Estimates, from a fitted model

For each compound: ML-estimated volume per atom [Å³]; ML-estimated thermal conductivity λ [W/(m K)]
P21/c Sr2Mn2TeI2O6: 19.71 1.07
rubidium niobium molybdenum oxide RbNbMoO6: 15.73 1.54
strontium lanthanum gold oxide Sr3La2Au4O12: 14.83 2.19
Nd2ScTaO7: 13.32 1.29
Ba-Gd compound BaGd: 46.3 6.9
SrK2As2O7: 16.09 1.65
BaGe4Pd9: 16.58 12.0
Mg0.81Cu0.19O: 9.36 9.9
Na2As2S6: 23.7 1.47
gold cobalt fluoride AuCoF6: 13.25 2.15
NaC8Br3N6: 18.37 2.20
Ba2NdVSiO8: 15.41 1.45
Cs2Ag2GeS4: 28.2 0.475
Ti5AgH6S4BrO3: 13.16 2.08
NaErBrO4F: 14.39 1.29
ReSi7H5Br2O2: 18.39 2.73
Ce4NiIr3: 21.8 2.43
K3B3Cl2: 22.9 6.9
RbZnO2: 16.89 2.79
Ga0.1SiB1.9Mo5: 12.56 23.1
Ba2TiGeO3Au5: 19.00 3.32
V-Cu compound V5Cu2: 13.34 12.0
H8AlC6O4Br: 11.47 2.09
Co2RhC4Cl7O4: 21.1 1.92
strontium hafnium nitride Sr7HfN6 (Pbcn): 20.1 1.65
copper molybdenum selenide CuMoSe2: 18.73 1.87
P63mc ErCuPb: 21.8 4.84
B2NbNi: 9.72 36.2
Li-Mg-Os compound LiMg2Os: 17.13 36.8
copper chromium fluoride CuCrF6: 11.77 2.53
strontium arsenide SrAs: 30.7 2.12
Li2ZnGeTe4: 28.7 2.25